Estimates, from a fitted model

Columns: ML-estimated volume modulus [GPa]; ML-estimated total thermal conductivity [W/(m K)]; ML-estimated shear modulus [GPa]; ML-estimated atomic volume [Å³ per atom]
C3 Ge1 Mn1 = 96 15.0 61 11.75
Sb₁.₉₈Sc₀.₀₂Te = 39.8 1.06 19.8 31.1
Y2Mo2.96Ta0.04P4 = 142 14.0 89 16.99
Be₃Al₁.₈₉Cr₀.₁₁Si₆O₁₈ (space group #192) = 175 9.0 75 11.77
Br6 Cl3 P1 Sr3 = 24.1 0.486 10.7 29.8
Nb1 O4 Tm1 = 177 2.90 68 12.03
ZnCuO2 = 125 6.4 43.5 10.76
Ag2 S3 Si1 = 54 0.274 15.8 21.0
barium carbide Ba₂C₃ = 36.2 2.56 13.4 23.8
zinc nitride ZnN₂ = 80 7.4 36.4 12.82
Ba2V2Te7 = 30.8 0.72 12.4 31.2
Zn3Fe2Si6O18 (space group P6/mcc) = 141 4.42 57 11.46
Fe0.99Pt0.02Se (space group P4/nmm) = 30.3 4.61 18.8 19.59
CuSi2O5 = 72 6.4 41.1 12.02
Cr2GaC0.57N0.43 = 186 6.0 94 11.28
Al₀.₈Co₆.₃₂W₀.₈₅₃₆V₀.₀₂₆₄ intermetallic (space group #221) = 207 21.7 99 11.57
PbBr₁.₄I₀.₆ = 20.2 0.423 7.9 33.1
holmium lead oxide Ho₂Pb₂O₇ = 167 1.58 75 13.49
Lu4Ni3O10 (space group P21/c) = 180 3.18 71 10.75
Fe3 H3 Ho4 O12 = 153 3.63 67 10.71
Na3GeTe4 = 18.7 0.76 6.5 30.7
NdFeSeO6 = 130 4.14 54 12.57
Cu2 La2 O3 Se2 = 82 2.40 37.1 16.99
cadmium titanium oxide Cd₂TiO₄ = 144 2.61 45.6 12.41